Output of a DFT surrogate for materials that may not exist (not simulated directly):

Formula	Method	Remark	Work of separation [J/m2]
film of Sr(001) on rock salt-type TiC(110)	ML-r2SCAN+rVV10	this method failed a lab check	2.2